The following values are all machine-learning estimates of the named functional's results, rather than calculations or measurements. Some random noise has been added.

For a vacancy on the Se sublattice adjacent to the Ba-on-Mo substitution in ML molybdenum diselenide, the pair binding energy (energy of the isolated neutral defects minus that of the neutral pair) expected from ML-estimated hybrid DFT (HSE06) is about 3.54 eV.
Using ML-estimated hybrid DFT (HSE06), we find that the binding energy of the complex (positive means attraction) for neutral pair from neutral constituents for the F_i–Sb_Si center in zircon-type HfSiO4 is about 6.39 eV.
In ML-estimated hybrid DFT (HSE06), the Eb (positive = bound) for neutral pair from neutral constituents associated with a substitutional Cr impurity at the Ti site adjacent to a H interstitial defect in rutile (TiO2) is about 2.5 eV.
Going by ML-estimated hybrid DFT (HSE06), the binding energy of the complex (isolated defects minus complex) for neutral defects for Ag at an interstitial site complexed with Ru at an interstitial site in GaN (gallium(III) nitride) should be 1.7 eV.
This section concerns Bi on Si's site next to Ni on Si's site in HfSiO4 (I41/amd), whose pair binding energy (> 0 is attractive) for neutral pair from neutral constituents in ML-estimated hybrid DFT (HSE06) is 5.5 eV.
Here the binding energy (positive if bound) for neutral pair from neutral constituents for silicon at the oxygen position next to rhenium at the gallium position in beta-gallium(III) oxide is given by ML-estimated hybrid DFT (HSE06) as -0.54 eV.
Modelling the complex formed by indium at the cadmium position and fluorine in an interstitial position (In(Cd)–F(i)) in cubic CdTe with ML-estimated hybrid DFT (HSE06), one finds that the pair binding energy (neutral pair from neutral constituents, energy cost of separating the pair) is about 2.1 eV.
[ML-estimated hybrid DFT (HSE06)] The E_bind (energy cost of separating the pair) for neutral pair from neutral constituents for a vacancy of W next to Si on S's site in 2H-WS2 (P63/mmc) is 1.8 eV.
